Crystal  Space group  Theory  Speed of sound (transverse waves) [km/s]
Y2O2S  P-3m1  ML-DFT (r2SCAN)  3.83
Fe6GaNb intermetallic  P4/mmm  ML-DFT (r2SCAN)  2.75
niobium nickel silicide Nb4NiSi  P4/mcc  ML-DFT (r2SCAN)  3.69
nickel cobalt palladium silicide Ni2CoPdSi2  P4mm  ML-DFT (r2SCAN)  3.07
barium indium rhodium oxide Ba2InRhO6  Fm-3m  ML-DFT (r2SCAN)  3.36
Ca2WO5  C2/c  ML-DFT (r2SCAN)  3.17
ZrCoRhIn intermetallic  F-43m  ML-DFT (r2SCAN)  2.80
Rb2GeSiS4  Pmn21  ML-DFT (r2SCAN)  1.89
manganese vanadium fluoride Mn6VF2  P-62m  ML-DFT (r2SCAN)  2.71
magnesium iron indium antimonide Mg2Fe4InSb  Imm2  ML-DFT (r2SCAN)  2.79
WMn4Cu27  R3m  ML-DFT (r2SCAN)  2.49
K2BeFeC6N6  Fm-3m  ML-DFT (r2SCAN)  2.53
ErPdZn intermetallic  P-62m  ML-DFT (r2SCAN)  1.63
hafnium rhodium arsenide Hf6RhAs2  P-62m  ML-DFT (r2SCAN)  2.50
tantalum nickel germanide Ta2NiGe  P21/m  ML-DFT (r2SCAN)  2.67
BaLaRh2 intermetallic  P21/m  ML-DFT (r2SCAN)  1.46
Rb2FrPrF6  P21/c  ML-DFT (r2SCAN)  1.40
Mg12Mn2Sn3Ir9 intermetallic  P321  ML-DFT (r2SCAN)  2.48
lanthanum silver oxide LaAg3O  I4mm  ML-DFT (r2SCAN)  1.54
Li2CdGeO4  Pmn21  ML-DFT (r2SCAN)  2.80
Sc4AsSb2Se  P2/m  ML-r2SCAN+rVV10  3.09
europium rhodium phosphide EuRhP3  I4mm  ML-DFT (r2SCAN)  2.94
Y4Lu2Si3Ru6  I4mm  ML-DFT (r2SCAN)  2.60
ScInCuAu  P2/m  ML-DFT (r2SCAN)  1.91
TaGdSe2O10  Pm  ML-DFT (r2SCAN)  2.48
Co3Y6TeSi2  C2/m  ML-DFT (r2SCAN)  2.66
Sc2TlS  R3m  ML-DFT (r2SCAN)  2.69
Y3Ni2Pd4  P-6  ML-DFT (r2SCAN)  2.08
In2AgSb2Rh  I4/mcm  ML-DFT (r2SCAN)  1.67
AgSn intermetallic  Pbam  ML-DFT (r2SCAN)  1.47
ThRh3Ag2 intermetallic  P-3m1  ML-DFT (r2SCAN)  1.93
Y3AsO3  P63/m  ML-r2SCAN+rVV10  2.94